Estimates, from a fitted model

Table. ML-estimated linear thermal expansion coefficient [×10⁻⁶ K⁻¹].
KTbO2 13.4
Be13Tm 8.9
Ba2Sb2PbS8 15.4
Fe3GeH10 18.3
Zr0.3Hf0.7 6.0
Al2.01SiO1.37F4.63H0.43 13.8
trigonal Mg3.49Y0.01Sb1.65Bi0.35 (P-3m1, #164) 21.9
Cr1.99Fe0.01SiO5 6.9
Si6Br10O7 (P21/m) 23.8
monoclinic Rb4IrO4 (C2/m, #12) 24.7
Sr3Dy2As4S16 13.7
Mn0.07Al0.93N 3.9
CuTi6GeC4 9.8
AgS2 15.9
B7Sb2H9O2 22.1
Ti3Si0.3Ge0.7C2 9.0
In4Ce3O12 9.6
EuAs4S7 17.3
cubic Cd(CAl)2 (Pn-3m, #224) 8.9
In4Pt3O12 7.3
LaC4NO5 11.4
Ti6RuGeC4 9.1
Co0.72Zn0.28O 11.9
Os0.97Ru0.03O2 4.7